This document contains no calculations or measurements, only machine-learned estimates of what each named method would give. Some random noise has been added.

In this work, the binding energy (positive if they attract) (between neutral defects) for As on O's site next to interstitial Mn in HfZrO4 (Pc, an ordered alloy) at the estimated DFT-HSE06 level is 3.0 eV.
Estimated DFT-HSE06 | the Pt_i–S_O pair in alpha-quartz silica (P3221, No. 154) | association energy (neutral pair from neutral constituents, isolated defects minus complex) | about 1.1 eV
Our estimated DFT-HSE06 estimate of the trapping energy (energy released when the neutral cluster binds one more neutral interstitial) for an extra Ti atom between lattice sites attached to a dopant-vacancy complex of composition P4V in diamond-cubic germanium is 2.91 eV.
Property: work of separation after relaxation; system: Sr (111) on Al-ended 211 MAX-type Ti$_2$AlC (0001) with B impurities at 9.6e14 cm⁻² where the two meet (remark: this method has passed no lab check, and failed one on pairs that react); estimated r2SCAN+rVV10 value: 2.03 J/m^2.
This section concerns Cu on Ge's site next to interstitial Ni in zinc-blende SiGe (F-43m, an ordered alloy), whose binding energy of the complex (energy released on pairing) for neutral pair from neutral constituents in estimated DFT-HSE06 is 1.38 eV.
The short answer is that the estimated DFT-r2SCAN segregation energy (energy change on moving the dopant from inside the semiconductor to its most stable interface site) for interstitial N at the interface between RhSn$_2$ and Si (111) (remark: an idealized interface) is -2.02 eV.
Next is substitutional Ga at the junction of a-Al$_2$Mg$_2$O$_5$ and Si (001) (remark: an idealized interface; a learned potential made the glass), where estimated DFT-r2SCAN puts the solute segregation energy (energy with the dopant at its preferred interface site less that with it in the semiconductor) at -0.08 eV.
For As on Si's site next to La on Si's site in zinc-blende SiGe (F-43m, an ordered alloy), the binding energy of the complex for neutral pair from neutral constituents (energy cost of separating the pair) at the estimated DFT-HSE06 level of theory is about 1.5 eV.
At the estimated DFT-r2SCAN level, the relaxed work of separation for a film of Pd (111) on Hf-ended orthorhombic perovskite-type SrHfO$_3$ (101) with F at a coverage of 0.90 ML at the interface (remark: not checked against measurements) is 1.31 J/m^2.
Estimated DFT-HSE06 puts the complex binding energy (positive if bound) for neutral defects for Re on Ge's site next to interstitial Ru in zinc-blende SiGe (F-43m, an ordered alloy) at 1.71 eV.
Q: What is the estimated DFT-r2SCAN segregation energy (minimum dopant energy over interface sites minus its energy within the semiconductor) for Al substituting for Si at an interface site in the Sb (arsenic type)/Si (110) stack (remark: an idealized interface)? A: -0.8 eV.
In estimated DFT-r2SCAN, the dopant segregation energy associated with a single C interstitial located at the Si (110)/Hf boundary (remark: an idealized interface) is -3.6 eV.
System: a vacant site bordered by one S and one Mg in substitutional positions in diamond cubic Si (#227); functional: estimated DFT-HSE06; vacancy-dopant cluster binding energy (amount by which the neutral cluster lies below all its isolated neutral parts): 5.6 eV.
Result for the Ti adatom as a nearest neighbour of an added Co atom on top of the layer in 1L WSe$_2$, estimated DFT-HSE06 level, pairing energy (isolated neutral defects minus neutral pair, positive if bound): 2.4 eV.
The table lists the estimated DFT-HSE06 binding energy (energy cost of separating the pair) for neutral defects for the Te_{O}–B_{i} center in tetragonal STO (I4/mcm, #140) as about -0.1 eV.
